| Compound | Space group | Functional | Magnetization M [μB per atom] |
|---|---|---|---|
| Cr2Ge | P31m | ML-DFT (LDA) | 0.000 |